Estimates, from a fitted model

# ML-estimated energy gap [electronvolts]; ML-estimated formation enthalpy [eV/atom]; ML-estimated volume per atom [Å³ per atom]
GeCl2 = 4.09 -0.91 26
LiMg0.85Zn0.15P = 2.22 -0.87 17.8
BiTeCl0.95F0.05 = 0.73 -0.59 32
Sr4Ge3S9Cl2 = 2.92 -1.57 26
GaTi4S8 = 0.38 -1.43 18.8
La2Cu2S2O3 = 2.05 -2.30 16.0
BaCu2Ge0.31Sn0.69Se4 = 1.60 -0.84 26
RbFeBr2.98Cl0.02 = 2.79 -1.34 30
Cs2Cd3I8 = 3.29 -1.04 44
PrAs3O9 = 4.62 -2.00 13.4
FeCuMo2O8 = 1.33 -1.74 12.7
β-NaFeO2-type CdGeN2 = 2.23 -0.14 13.0
Ba3Sn3As4O16 = 3.52 -2.14 15.9
NaZnSeBr = 3.31 -1.23 26
Sn2SbSe1.4S0.6I3 = 1.53 -0.38 34
BaMn0.16Ti1.84O5 = 2.81 -3.31 12.7